# Values estimated by a neural network (not calculations)

When amorphous Al61Y31Ga8 oxide is calculated with ML-r2SCAN with HSE06's shift (remark: a learned potential made the glass; this method failed a lab check), the predicted Tauc gap is 5.42 eV.

When amorphous Ti-La-Hf-Ga-O-N (cation ratio Ti:La:Hf:Ga = 52:29:13:6, N/(N+O) = 0.06) is calculated with ML-r2SCAN with HSE06's shift (remark: a learned potential made the glass; this method failed a lab check), the predicted Tauc gap is 3.95 eV.

We ran ML-r2SCAN with HSE06's shift on amorphous ZnBWOx (Zn:B:W = 62:26:12) (remark: a learned potential made the glass; this method failed a lab check) and found that its predicted Tauc gap is 3.98 eV.

We ran ML-r2SCAN with HSE06's shift on amorphous LaAlZrOx (La:Al:Zr = 64:22:14) (remark: a learned potential made the glass; this method failed a lab check) and found that its predicted Tauc gap is 5.27 eV.

We ran ML-r2SCAN with HSE06's shift on amorphous hafnium tin zirconium oxide (Sn/(Hf+Sn+Zr) = 0.32, Zr/(Hf+Sn+Zr) = 0.09) (remark: a learned potential made the glass; this method failed a lab check) and found that its predicted Tauc gap is 4.27 eV.

When amorphous Al-Ti-O-N (cation ratio Al:Ti = 68:32, N/(N+O) = 0.36) is calculated with ML-r2SCAN with HSE06's shift (remark: a learned potential made the glass; this method failed a lab check), the predicted Tauc gap is 3.55 eV.

When amorphous TaZrAlOx (Ta:Zr:Al = 38:33:29) is calculated with ML-r2SCAN with HSE06's shift (remark: a learned potential made the glass; this method failed a lab check), the predicted Tauc gap is 4.91 eV.

We ran ML-r2SCAN with HSE06's shift on amorphous AlGeZrPbOx (Al:Ge:Zr:Pb = 46:22:17:15) (remark: a learned potential made the glass; this method failed a lab check) and found that its predicted Tauc gap is 4.64 eV.

We ran ML-r2SCAN with HSE06's shift on amorphous Mg–Nb–Se (18 at.% Mg, 14 at.% Nb and 68 at.% Se) (remark: a learned potential made the glass; this method failed a lab check) and found that its predicted Tauc gap is 1.73 eV.

We ran ML-r2SCAN with HSE06's shift on amorphous Al oxynitride with 34% N (remark: a learned potential made the glass; this method failed a lab check) and found that its predicted Tauc gap is 4.41 eV.

We ran ML-r2SCAN with HSE06's shift on amorphous AlBaSiOx (Al:Ba:Si = 62:26:12) (remark: a learned potential made the glass; this method failed a lab check) and found that its predicted Tauc gap is 5.65 eV.

We ran ML-r2SCAN with HSE06's shift on amorphous HfSiLaOx (Hf:Si:La = 43:34:23) (remark: a learned potential made the glass; this method failed a lab check) and found that its predicted Tauc gap is 5.92 eV.

When amorphous YZrSiOx (Y:Zr:Si = 71:20:9) is calculated with ML-r2SCAN with HSE06's shift (remark: a learned potential made the glass; this method failed a lab check), the predicted Tauc gap is 5.38 eV.

We ran ML-r2SCAN with HSE06's shift on amorphous BSiLiOx (B:Si:Li = 75:15:10) (remark: a learned potential made the glass; this method failed a lab check) and found that its predicted Tauc gap is 7.82 eV.

We ran ML-r2SCAN with HSE06's shift on amorphous As39Ge25S36 (remark: a learned potential made the glass; this method failed a lab check) and found that its predicted Tauc gap is 1.24 eV.

When amorphous WSiTeOx (W:Si:Te = 66:25:9) is calculated with ML-r2SCAN with HSE06's shift (remark: a learned potential made the glass; this method failed a lab check), the predicted Tauc gap is 4.05 eV.